1. junction between In0.1875Al0.125Ga0.6875As0.375P0.625 and Ge, coherently strained to (110)-oriented GaAs: ML-HSE06+SOC (remark: this method failed a lab check) electron barrier from the first layer into the second -0.3 eV
2. cubic Sc3SbC (Pm-3m), (310)-oriented surface: ML-r2SCAN+rVV10 work function 3.1 eV
3. rhombohedral ordered MgSe0.6S0.4 (R-3m), vanadium atom occupying a Mg lattice site: ML-DD-RSH-CAM (remark: further charges may be stable) transition level above valence band (+1/0) 1.0 eV
4. PdTe2/1L α-In2Se3 (octahedral In down): ML-r2SCAN+rVV10 with HSE06 band edges (remark: this method failed a lab check) electron barrier -0.3 eV